Estimates from a network trained on simulations for real and hypothetical materials.

Calculations on Nd2VPO8 in I41/amd with ML-r2SCAN yield an electronic contribution to the dielectric constant from r2SCAN of 3.60.

Calculations on a (010)-oriented surface of cesium potassium cobalt oxide Cs2KCoO3 in Cmme with ML-r2SCAN yield a surface energy per unit area of 0.22 J/m2.

Calculations on a P-for-Si substitution (P_{Si}) in silicon carbide (SiC) in P63mc with ML-HSE06 (remark: further charges may be stable) yield an acceptor level (1-/0) above E_v of 3.22 eV.

With ML-r2SCAN with HSE06 band edges, we obtain for a MoIr/Cd2SeTe (001) stack (remark: this method failed a lab check) a barrier height Φ_Bn of 0.18 eV.

Calculations on the thallium strontium niobium oxide TlSrNbO4 in P212121 with ML-r2SCAN (remark: without LO-TO splitting) yield a highest phonon wavenumber at q = 0 (without LO–TO splitting) of 838 cm-1.

With ML-r2SCAN, we obtain for the tantalum boride Ta3B4 in Pmmn a predicted band gap of 0.00 eV.

With ML-HSE06 with spin–orbit coupling, we obtain for a Hg0.5Zn0.3125Mg0.1875Te/CdSe0.1875Te0.8125 heterostructure grown on In0.8125Ga0.1875Sb(001) (remark: this method failed a lab check) a valence band offset E_v(first layer) − E_v(second layer) of 0.23 eV.

Calculations on a KTa0.75Sb0.25O3/KNbO3 heterostructure grown on K0.5Na0.5TaO3(001) with an ML model of a dielectric-dependent hybrid with spin–orbit coupling (remark: this method failed a lab check) yield a conduction band offset E_c(second layer) − E_c(first layer) of -0.86 eV.